{"compound": "TiN", "space_group": "Fm-3m, No. 225", "method": "ML-r²SCAN", "bulk resistivity at room temperature [micro-ohm cm]": 16.7}
{"compound": "Zn7Mn", "space_group": "Im-3m, No. 229", "method": "ML-GGA-PBEsol", "bulk resistivity at room temperature [micro-ohm cm]": 14.2}